formula	space group	theory	Δn (long-wavelength limit)
Ag2 F8 Pb1 Ra1	No. 10	ML-r2SCAN shifted to the HSE06 gap	0.135
F6 Os1 Ra1	No. 148	ML-r2SCAN shifted to the HSE06 gap	0.031
C10H4Ra2O9	No. 15	ML-r2SCAN+rVV10 shifted to the HSE06 gap	0.240
Bi1 Mn1 O6 Pd2	No. 146	ML-r2SCAN+U shifted to the HSE06 gap	0.140
F5 Gd3 O2	No. 62	ML-r2SCAN shifted to the HSE06 gap	0.0268
Ba6 Ga2 O12 Te1	No. 12	ML-r2SCAN+rVV10 shifted to the HSE06 gap	0.0233
Fe1 N2 Y1	No. 152	ML-r2SCAN shifted to the HSE06 gap	0.070
Cd2TaAuO6	C2/m	ML-r2SCAN+U shifted to the HSE06 gap	0.31
LaPa7Hg3Br2O21	P21/c	ML-r2SCAN shifted to the HSE06 gap	0.064
Br2 F4 K2 W1	No. 12	ML-r2SCAN+U shifted to the HSE06 gap	0.151
Cs2 K4 Mg2 S5	No. 12	ML-r2SCAN shifted to the HSE06 gap	0.0229
Br1 F6 Na1	No. 12	ML-r2SCAN shifted to the HSE06 gap	0.0149
Fe2 Mn1 Ni3 O8	No. 74	ML-r2SCAN+U shifted to the HSE06 gap	0.058
Br6 K1 Li2 Tl1	No. 146	ML-r2SCAN shifted to the HSE06 gap	0.0220
MgMnO2	R-3m	ML-r2SCAN+U shifted to the HSE06 gap	0.0149
F12 H1 Hf1 Li1 Mn2	No. 9	ML-r2SCAN+U shifted to the HSE06 gap	0.047
Ac1 H1 Mg1 O6 Te1	No. 15	ML-r2SCAN shifted to the HSE06 gap	0.029
Co3 Cr1 O32 Te2 V4 W6	No. 9	ML-r2SCAN+U shifted to the HSE06 gap	0.124
La2Ni2O5	C2/m	ML-r2SCAN shifted to the HSE06 gap	0.132
InMnF5	C2/c	ML-r2SCAN+U shifted to the HSE06 gap	0.0209
C2H8ClNSe	No. 14	ML-r2SCAN+rVV10 shifted to the HSE06 gap	0.092
Na3 P4	No. 167	ML-r2SCAN shifted to the HSE06 gap	0.33
Al1 Li1 Mg1 Se3	No. 8	ML-r2SCAN shifted to the HSE06 gap	0.0185
NaLaScNbO6	C2/m	ML-r2SCAN shifted to the HSE06 gap	0.0263
K2 Rb1 Te6 Tl3	No. 8	ML-r2SCAN+rVV10 shifted to the HSE06 gap	0.58
Ge1 O1 Se1	No. 14	ML-r2SCAN+rVV10 shifted to the HSE06 gap	0.260
Al3ONTe2	Pnma	ML-r2SCAN shifted to the HSE06 gap	0.244
C24H20CdF10O6	No. 2	ML-r2SCAN+rVV10 shifted to the HSE06 gap	0.238
Bi1 Br6 K1 Li2	No. 148	ML-r2SCAN shifted to the HSE06 gap + spin-orbit coupling	0.039
Li1 Nb1 O8 V2	No. 12	ML-r2SCAN shifted to the HSE06 gap	0.088
Na2 P3	No. 69	ML-r2SCAN+rVV10 shifted to the HSE06 gap	0.76
H12 In1 N1 S4	No. 2	ML-r2SCAN+rVV10 shifted to the HSE06 gap	0.056